Machine-learning estimates, not calculations

| compound | functional | remark | work of separation W$_{sep}$ [J m⁻²] |
|---|---|---|---|
| hexagonal MoS$_2$(0001) deposited on RbO(001) | ML-r²SCAN+rVV10 | - | 0.3 |
| HoRh(110) deposited on V$_5$Si$_3$(101) | ML-r²SCAN+rVV10 | - | 3.4 |
| NbC(100) deposited on Y$_2$BiO$_2$(001) | ML-r²SCAN+rVV10 | - | 2.1 |
| F-43m AlP(100) on P-4m2 Ga2AsP(100) [zincblende (110)] | ML-r²SCAN+rVV10 | - | 1.4 |
| Mg(0001) deposited on MnIr(112) | ML-r²SCAN+rVV10 | - | 3 |
| Sc$_5$Si$_3$(0001) deposited on NiSb(0001) | ML-r²SCAN+rVV10 | - | 3.3 |
| NbSe$_3$(001) deposited on Au(110) | ML-r²SCAN+rVV10 | - | 1.1 |
| TiIr$_3$(110) deposited on V(110) | ML-r²SCAN+rVV10 | - | 6.1 |
| Mo$_5$Si$_3$(100) deposited on Lu$_2$Ti$_2$O$_7$(100) | ML-r²SCAN+rVV10 | this method failed a lab check: work of separation | 1.5 |
| RbF(100) deposited on TlBiS$_2$(01$\bar{1}$2) | ML-r²SCAN+rVV10 | - | 0.2 |
| RuO$_2$(110) deposited on Ge$_2$Sb$_2$Te$_5$(0001) | ML-r²SCAN+rVV10 | this method failed a lab check: work of separation | 0.5 |
| NbGa$_3$(112) deposited on LaTaO$_4$(100) | ML-r²SCAN+rVV10 | this method failed a lab check: work of separation | 0.9 |
| P63/mmc ZrNi3(10-11) on Pm-3m VRh3(100) | ML-r²SCAN+rVV10 | - | 5.4 |
| Co$_2$Si(001) deposited on LaTe(100) | ML-r²SCAN+rVV10 | - | 2.1 |
| PtAl(110) deposited on Pt$_5$Se$_4$(001) | ML-r²SCAN+rVV10 | - | 1.9 |
| rhombohedral LaAlO$_3$(10$\bar{1}$4) deposited on K$_3$OI(100) | ML-r²SCAN+rVV10 | - | 1.1 |
| IrO$_2$(110) deposited on Pd$_2$Ge(10$\bar{1}$0) | ML-r²SCAN+rVV10 | - | 2.1 |
| P-62m Pd2Si(0001) on 4H SiC(0001)A | ML-r²SCAN+rVV10 | this method failed a lab check: work of separation | 4.1 |
| Zr$_3$AlN(001) deposited on Nb$_4$O$_5$(201) | ML-r²SCAN+rVV10 | - | 2.9 |
| TiAl(110) deposited on SrZn$_2$P$_2$(10$\bar{1}$1) | ML-r²SCAN+rVV10 | this method failed a lab check: work of separation | 1.4 |
| ZnAl$_2$Se$_4$(001) deposited on Pr$_2$O$_2$Se(01$\bar{1}$1) | ML-r²SCAN+rVV10 | - | 1 |
| Ru$_2$Si(010) deposited on hexagonal YSi$_2$(11$\bar{2}$0) | ML-r²SCAN+rVV10 | - | 3.5 |
| PtTe$_2$(0001) deposited on HfH$_2$(101) | ML-r²SCAN+rVV10 | - | 1 |
| Pnma SrRuO3(010) on F-43m BeTe(100) | ML-r²SCAN+rVV10 | this method failed a lab check: work of separation | 2.5 |
| ZrH$_2$(101) deposited on HfSiO$_4$(110) | ML-r²SCAN+rVV10 | this method failed a lab check: work of separation | 0.9 |
| Y$_5$Si$_3$(0001) deposited on hexagonal BN(0001) | ML-r²SCAN+rVV10 | this method failed a lab check: work of separation | 0.6 |
| La$_2$GeI$_2$(0001) deposited on LiBr(110) | ML-r²SCAN+rVV10 | - | 0.2 |
| I4/mcm Pt3Ge(101) on P6/mmm LaCu2(0001) | ML-r²SCAN+rVV10 | - | 3.3 |
| Pm-3m VTc(111) on P42/nmc ZrO2(100) | ML-r²SCAN+rVV10 | this method failed a lab check: work of separation | 2.5 |
| Pm-3m ThRh3(100) on Im-3m Ta(100) | ML-r²SCAN+rVV10 | - | 6.2 |
| NbO(100) deposited on MgAl$_2$O$_4$(100) | ML-r²SCAN+rVV10 | this method failed a lab check: work of separation | 2.3 |
| Hf$_3$Ge(100) deposited on Sr$_4$P$_2$O(001) | ML-r²SCAN+rVV10 | this method failed a lab check: work of separation | 1.6 |